Machine-learning estimates, not calculations

Within ML-estimated DFT-HSE06, the complex formed by tantalum on the zirconium site and strontium on the zirconium site in baddeleyite (ZrO₂) (remark: shallow levels aren't counted) is found to have a transition level above valence band (+1/-1) of 1.09 eV.
Within ML-estimated DFT-HSE06, the complex formed by lanthanum on the hafnium site and fluorine on the oxygen site in monoclinic HfO₂ (remark: shallow levels aren't counted) is found to have a transition level above valence band (0/-2) of 5.6 eV.
Within ML-predicted DFT-HSE06, the complex formed by copper at an interstitial site and iodine on the oxygen site in alpha-Al₂O₃ (space group R3̄c, #167) (remark: shallow levels aren't counted) is found to have a transition level above valence band (0/-2) of 7.72 eV.
The complex formed by carbon at an interstitial site and aluminum on the lanthanum site in hexagonal La₂O₃ was studied in estimated DFT-HSE06 (remark: shallow levels aren't counted), where its transition level above valence band (0/-2) equals 3.71 eV.